ML estimates for materials that may not exist (not calculations).

We ran ML-r2SCAN on NbMoMn3P5 (P-6m2) and found that its estimated energy gap is 0.00 eV.
When Li_Mg in rhombohedral ordered Mg0.5Cd0.5Te (R3m, No. 160) is calculated with ML-r2SCAN+rVV10 with HSE06 band edges (remark: further charges may be stable), the acceptor level (0/-) above Ev is 0.19 eV.
We ran ML-r2SCAN with HSE06 band edges on Mo3Ga on AlGaAs2(001) (remark: this method failed a lab check) and found that its electron barrier height is 0.90 eV.
We ran ML-r2SCAN+rVV10 with HSE06 band edges on CoGa3(100) deposited on YNbO4(010) (remark: this method failed a lab check) and found that its electron barrier height is 0.70 eV.
When V_H in triclinic C13H20O3 (P-1, No. 2) is calculated with ML-r2SCAN+rVV10 with HSE06 band edges (remark: further charges may be stable), the acceptor level (0/-) above Ev is 3.50 eV.
We ran ML-r2SCAN+rVV10 on KPS2 (Cc) (remark: without LO-TO splitting) and found that its ω_max(Γ) is 569 cm⁻¹.
We ran ML-r2SCAN on a (20-1) slab of monoclinic Cu3Ru2 (C2/c, No. 15) and found that its work function is 4.79 eV.
When hexagonal Al2CoSiTaZr (P-6m2, No. 187) is calculated with ML-r2SCAN, the bare plasma frequency ωpl is 2.33 eV.
We ran ML-r2SCAN on a (001) slab of monoclinic As2CaO7Sr (P2_1/c, No. 14) and found that its ionisation energy is 6.88 eV.
We ran ML-r2SCAN on a learned potential's paths on C vacancy (V_C) diffusion in monoclinic Ba2C (C2/m, No. 12) (path: the easiest) and found that its Em is 1.38 eV.
When a (100) slab of orthorhombic Cu5K2Te5 (Cmcm, No. 63) is calculated with ML-r2SCAN, the work function is 4.22 eV.
When a (11-20) slab of trigonal CaCdSSe (P3m1, No. 156) is calculated with ML-r2SCAN, the ionisation energy is 5.44 eV.
When monoclinic I6K2Na3Tl (C2/m, No. 12) is calculated with ML-r2SCAN+rVV10, the effective hole mass is 1.84 m₀.
When amorphous antimony-tellurium-sulfur (33 at.% Sb, 22 at.% Te and 45 at.% S) is calculated with ML-r2SCAN+rVV10 (remark: a learned potential made the glass), the density ρ is 4.63 g cm⁻³.
We ran ML-HSE06 on Eu_La in tetragonal LaPS4 (I4_1/acd, No. 142) (remark: further charges may be stable) and found that its acceptor level (0/-) above Ev is 1.56 eV.
We ran ML-r2SCAN on the Si(111)–Co2Si interface and found that its interfacial energy is 0.48 J/m2.
We ran ML-r2SCAN+U on orthorhombic F8K3Mo (Cmc2_1, No. 36) and found that its effective hole mass is 25.5 m₀.
When Zn_Se in tetragonal CuFeSe2 (P-4m2, No. 115) is calculated with an ML model of the study of a defect (r2SCAN+rVV10, against HSE06's band edges) (remark: further charges may be stable), the defect formation energy for a midgap Fermi level, minimized over the allowed atomic chemical potentials is 2.85 eV.
We ran ML-r2SCAN on a (001) slab of monoclinic Ca4Ni4SrTa7 (C2/m, No. 12) and found that its specific surface energy is 0.39 J/m2.
We ran ML-HSE06 on Ba3SrCa8Sn8O28 (I4/mmm) and found that its estimated energy gap is 3.90 eV.
We ran ML-r2SCAN+rVV10 on monoclinic NaSn2 (C2/m, No. 12) and found that its G is 14.9 GPa.
We ran an ML model of a dielectric-dependent hybrid + spin-orbit coupling on a KNbO3/K0.5Ag0.5NbO3 heterostructure grown on Y0.5Bi0.5LuO3(001) (remark: this method failed a lab check) and found that its conduction band offset (second layer relative to the first layer) is 0.00 eV.
We ran ML-r2SCAN on amorphous Fe59Zr25Si16 (remark: a learned potential made the glass) and found that its density ρ is 6.85 g cm⁻³.
We ran ML-r2SCAN+rVV10 with HSE06 band edges on Ti3AlN(100) deposited on SrMoO4(001) (remark: this method failed a lab check) and found that its electron barrier height is 0.60 eV.
We ran ML-HSE06 + spin-orbit coupling on Al0.125Ga0.875As/In0.75Al0.25As0.8125P0.1875 on GaAs(001) (remark: this method failed a lab check) and found that its valence band offset (first layer relative to the second layer) is -0.10 eV.
We ran ML-RPBE on a (130) slab of orthorhombic GaN2Zr4 (Cmcm, No. 63) and found that its ΔE_Cl (RPBE) is -2.62 eV.
We ran ML-r2SCAN+U on a (001) slab of monoclinic Cl3Cr2H3O3 (Cm, No. 8) and found that its specific surface energy is 0.09 J/m2.
When a Ru(10-10) contact to 1L-InSe is calculated with ML-r2SCAN+rVV10, the unrelaxed work of adhesion is 3.72 J/m2.
When orthorhombic Cd2F8SnZn (Cmmm, No. 65) is calculated with ML-r2SCAN, the G is 20.3 GPa.
We ran ML-r2SCAN+rVV10 on monoclinic Ag2In2STe3 (C2, No. 5) and found that its Tr(κL)/3 of the isotopically pure material at room temperature (BTE, r2SCAN functional) is 0.85 W m-1 K-1.
When a (101) slab of tetragonal Fe3H9O15S2 (I-42d, No. 122) (from the bulk band edges) is calculated with ML-HSE06, the ionisation energy is 8.29 eV.
When Sb_Sn in cubic N4Sn3 (Fd-3m, No. 227) is calculated with ML-HSE06 (remark: further charges may be stable), the donor level (+/0) above Ev is 1.60 eV.